Estimated by a model fitted to DFT

crystal & space group & case & method & migration barrier [eV] \\
\hline
SiC & P63mc & Y migration by the interstitial mechanism, 4H, charge +3 & ML-r2SCAN & 2.5 \\
ZrO2 & P42/nmc & Hf migration by the interstitial mechanism, tetragonal, charge +2 & ML-r2SCAN & 1.91 \\